To the reader: each result here is what a machine-learned model estimates the named functional would give, not a calculation or measurement. Some random noise has been added.

For interstitial Ti bound to a cluster of two Ge substituted next to a vacancy in silicon, the estimated HSE06 interstitial detachment energy (cost of moving the added interstitial far from the cluster, all species neutral) is about 3.0 eV.
This section concerns the nearest-neighbour pair of Re occupying one Si site and one Y atom in place of a host Si atom in Si (Fd-3m), whose pair stabilization energy (energy saved by combining two neutral defects into a neutral complex) in estimated HSE06 is 2.6 eV.
Within the estimated HSE06 approximation, the complex binding energy (sum of the two neutral formation energies minus that of the neutral pair) for the nearest-neighbour pair of one W atom in an interstitial position and one Pt atom in an interstitial position in silicon takes the value 1.0 eV.
The interstitial-to-cluster binding energy for the Ru_i defect added to a complex of one vacancy and four Sn on adjoining lattice sites in silicon (remark: all defects neutral), according to estimated HSE06, is 2.1 eV.
The value we adopt for the estimated HSE06 binding energy of the Zn vacancy with one vanadium atom in an interstitial position as its nearest neighbour in ZnTe (F-43m) (remark: all defects neutral) is 3.99 eV.
Density functional theory with estimated r2SCAN puts the work of separation (relaxed, with the impurity staying on whichever surface gives the lower energy) for the Na(110)/Ti-ended Mn5Si3-type Ti5Si3(10-11) junction incorporating a sheet density of 9.0e14 Al atoms per cm² (remark: not checked against measurements) at 1.0 J/m².
For VB(111) (CrB structure) coated with Re(0001), with 10.5 atoms of S per square nanometre at the boundary (remark: this method has passed no lab check, and failed one on pairs that react), we find the estimated r2SCAN+rVV10 relaxed separation energy per unit area to be 1.5 J/m².
Result for a complex of Se occupying one Mo site and an adsorbed Zn atom at nearest-neighbour separation in monolayer MoTe2, estimated HSE06 level, pair dissociation energy (energy needed to split the neutral pair into isolated neutral defects): about 2.1 eV.
Density functional theory with estimated HSE06 puts the defect binding energy (pair and separate parts all uncharged, positive means bound) for an extra Cu atom between lattice sites and a single Cl interstitial on neighbouring sites in ZnS (F-43m) at 3.1 eV.
